Estimates for ideal, clean interfaces

Compound & Theory & Remark & Result \\
\hline
GaPO4(10-12)/SrCl2(110) junction & ML-predicted r2SCAN+rVV10 & - & work of interfacial separation 1.18 J m⁻² \\
SnTe(100)/ThSiO4(110) junction & ML-predicted r2SCAN+rVV10 & - & work of interfacial separation 0.56 J m⁻² \\
Ru7B3(10-10)/AcCl3(10-10) junction & ML-predicted r2SCAN+rVV10 & this method failed a lab check: work of separation & work of interfacial separation 0.99 J m⁻² \\
TiW(111) [bcc (111)]/SrMg2As2(0001) junction & ML-predicted r2SCAN+rVV10 & this method failed a lab check: work of separation & work of interfacial separation 2.75 J m⁻² \\
K(100)/ZrB12(100) junction & ML-predicted r2SCAN+rVV10 & - & work of interfacial separation 1.48 J m⁻² \\
Nb3Te4(10-10)/LaPd3(110) junction & ML-predicted r2SCAN+rVV10 & - & work of interfacial separation 1.95 J m⁻² \\
Rh(111)–B-terminated AlB2(0001) interface & ML-predicted r2SCAN+rVV10 & this method has passed no lab check, and failed one on pairs that react & work of separation (WoS) 4.31 J m⁻² \\
Au(001)–C54-structured TiSi2(111) interface & ML-predicted r2SCAN+rVV10 & this method has passed no lab check, and failed one on pairs that react & work of separation (WoS) 2.29 J m⁻² \\
Hf(0001)–ZnO(10−10) interface & ML-predicted r2SCAN+rVV10 & this method failed a lab check: a work of adhesion's change between two substrates & work of separation (WoS) 2.93 J m⁻² \\
K2PdCl4(001)/AlF3(01-12) junction & ML-predicted r2SCAN+rVV10 & - & work of interfacial separation 0.17 J m⁻² \\
LiZnN(100)/ZrGeO4(001) junction & ML-predicted r2SCAN+rVV10 & - & work of interfacial separation 1.05 J m⁻² \\
AgAlS2(110)/MnO(100) junction & ML-predicted r2SCAN+rVV10 & - & work of interfacial separation 0.82 J m⁻² \\
CoSn2(101)/MgTi2O5(110) junction & ML-predicted r2SCAN+rVV10 & this method failed a lab check: work of separation & work of interfacial separation 0.44 J m⁻² \\
Hf3Si2(100)/HgPo(100) junction & ML-predicted r2SCAN+rVV10 & - & work of interfacial separation 2.27 J m⁻² \\
NbIr3(111)/Pm(0001) junction & ML-predicted r2SCAN+rVV10 & - & work of interfacial separation 3.86 J m⁻² \\
TbHg(110)/AgAlSe2(101) junction & ML-predicted r2SCAN+rVV10 & this method failed a lab check: work of separation & work of interfacial separation 1.61 J m⁻² \\
PdAs2(111)/Li2Se(111) junction & ML-predicted r2SCAN+rVV10 & this method failed a lab check: work of separation & work of interfacial separation 0.87 J m⁻² \\
TaB2(10-11)/MgPd(100) junction & ML-predicted r2SCAN+rVV10 & - & work of interfacial separation 2.97 J m⁻² \\
Ta2GaC(0001)/ZrMo2(110) junction & ML-predicted r2SCAN+rVV10 & - & work of interfacial separation 4.65 J m⁻² \\
ZrIr3(111)/Cu3Sn(100) junction & ML-predicted r2SCAN+rVV10 & - & work of interfacial separation 3.85 J m⁻² \\
Pn-3m Cu2O(111) on P4/nmm BaHCl(001) & ML-predicted r2SCAN+rVV10 & - & work of interfacial separation 0.71 J m⁻² \\
NbGa3(101)/PrCd(111) junction & ML-predicted r2SCAN+rVV10 & - & work of interfacial separation 2.69 J m⁻² \\
SrPd2(111)/PrCd(111) junction & ML-predicted r2SCAN+rVV10 & - & work of interfacial separation 2.56 J m⁻² \\
Cs2TeCl6(110)/ZnGeP2(110) junction & ML-predicted r2SCAN+rVV10 & - & work of interfacial separation 0.37 J m⁻² \\
P6/mmm NdGa2(10-12) on C2/m CuAl(11-2) & ML-predicted r2SCAN+rVV10 & - & work of interfacial separation 2.52 J m⁻² \\
Mo(110)–Ni2B(112) interface & ML-predicted r2SCAN+rVV10 & this method has passed no lab check, and failed one on pairs that react & work of separation (WoS) 4.94 J m⁻² \\
Fe(111)/Ti6O(10-10) junction & ML-predicted r2SCAN+rVV10 & - & work of interfacial separation 5.08 J m⁻² \\
Fm-3m Pt(100) on Fm-3m Li2O(111) & ML-predicted r2SCAN+rVV10 & this method failed a lab check: work of separation & work of interfacial separation 1.13 J m⁻² \\
KBr(100)/Si2CN4(100) junction & ML-predicted r2SCAN+rVV10 & - & work of interfacial separation 0.43 J m⁻² \\
Pb(111)–PbO(001) interface & ML-predicted r2SCAN+rVV10 & this method failed a lab check: a work of adhesion's change between two substrates & work of separation (WoS) 0.4 J m⁻² \\
BaSrTi2O6(100) [perovskite (110)]/trigonal Si3N4(10-10) junction & ML-predicted r2SCAN+rVV10 & - & work of interfacial separation 2.37 J m⁻² \\
PrHg(111)/CaMg2N2(0001) junction & ML-predicted r2SCAN+rVV10 & this method failed a lab check: work of separation & work of interfacial separation 1.26 J m⁻² \\